Machine-learning estimates, not calculations

TaB$_{2}$ (10$\bar{1}$1) on top of TiO$_{2}$ (100) [P4$_{2}$/mnm]; ML-predicted r2SCAN+rVV10 (remark: this method failed a lab check: work of separation); ideal work of separation 1.02 J/m²
Pm-3m Ni3Ge(110) on Pbca HfO2(010); ML-predicted r2SCAN+rVV10 (remark: this method failed a lab check: work of separation); ideal work of separation 2.02 J/m²
Ca$_{3}$PN (100) on top of Ag$_{2}$BaGeS$_{4}$ (001); ML-predicted r2SCAN+rVV10; ideal work of separation 0.84 J/m²
WB$_{2}$ (10$\bar{1}$2) on top of SrS (100); ML-predicted r2SCAN+rVV10 (remark: this method failed a lab check: work of separation); ideal work of separation 0.97 J/m²